Properties predicted by machine learning for possibly hypothetical materials (not calculations).

formula  symmetry  system  functional  surface energy per unit area [J m⁻²]
Cs2RbTa3O6(BO3)2  Amm2  (111) surface  ML-r2SCAN  0.96
Ba2O6SrTa (100) surface  P21/c, no. 14  -  ML-r2SCAN  0.69